Neural-network predictions for materials that may not exist (not first-principles results).

ML-DFT-r2SCAN run on MoTaB4 (space group P-6m2, no. 187) finished: imaginary relative permittivity (2nk) at 633 nm = 16.9